CaZnO₂ (102) surface (space group I4̄2d), from the bulk band edges / ML-r2SCAN meta-GGA / ionization potential (IP) 4.71 eV
ScTaO₂(SeO₃)₂ (010) surface (space group P2₁/c), from the bulk band edges / ML-HSE06 hybrid DFT / ionization potential (IP) 7.74 eV
Cs₃AsS₃ (101̄0) surface (space group P6₃/m), from the bulk band edges / ML-r2SCAN meta-GGA / ionization potential (IP) 3.59 eV
AgCd2VSe4 (space group I-42m), (101) surface, from the bulk band edges / ML-HSE06 hybrid DFT / ionization potential (IP) 5.99 eV